ML estimates for materials that may not exist (not first-principles results)

ML-r²SCAN with HSE06 band edges run on KIO4 (I4_1/a, No. 88), H interstitial defect (H_i) (remark: further charges may be stable) finished: (0/+) CTL above the VBM = 2.92 eV
ML-hybrid DFT (HSE06) run on Cd5OS4 (I-4m2, No. 119), Br replacing S (Br_S) (remark: further charges may be stable) finished: (0/+) CTL above the VBM = 1.73 eV
ML-hybrid DFT (HSE06) run on Sc2Al7Ga11O28 (P-1, No. 2), H interstitial defect (H_i) (remark: further charges may be stable) finished: (0/+) CTL above the VBM = 2.32 eV
ML-r²SCAN+rVV10 with HSE06 band edges run on ScInS3 (Cmc2_1, No. 36), Zr replacing Sc (Zr_Sc) (remark: further charges may be stable) finished: (0/+) CTL above the VBM = 1.98 eV
ML-hybrid DFT (HSE06) run on ordered BeTe0.75Se0.25 (P-4m2, No. 115), Te vacancy defect (Vac_Te) (remark: further charges may be stable) finished: (0/+) CTL above the VBM = 1.44 eV
ML-hybrid DFT (HSE06) run on InBO3 (R-3c, No. 167), Ge replacing B (Ge_B) (remark: further charges may be stable) finished: (0/+) CTL above the VBM = 4.08 eV
ML-hybrid DFT (HSE06) run on SrTiO3 (R3m, No. 160), native O interstitial (O_i) (remark: further charges may be stable) finished: (0/+) CTL above the VBM = 0.81 eV
ML-DD-RSH-CAM run on ZnCdHg6Pb2S10 (C2/c), S on Zn's site (remark: further charges may be stable) finished: (0/+) CTL above the VBM = 0.90 eV
ML-r²SCAN with HSE06 band edges run on Cu4Sc3GaO8 (P63/mmc), Cu on Ga's site (remark: further charges may be stable) finished: (0/+) CTL above the VBM = 0.38 eV
ML-hybrid DFT (HSE06) run on Rb3Sb (P6_3/mmc, No. 194), Ba replacing Rb (Ba_Rb) (remark: further charges may be stable) finished: (0/+) CTL above the VBM = 0.60 eV
ML-r²SCAN with HSE06 band edges run on BaMgO2 (Cmcm, No. 63), N replacing O (N_O) (remark: further charges may be stable) finished: (0/+) CTL above the VBM = 1.20 eV
ML-r²SCAN with HSE06 band edges run on ScAl3C3 (P6_3/mmc, No. 194), native C interstitial (C_i) (remark: further charges may be stable) finished: (0/+) CTL above the VBM = 0.39 eV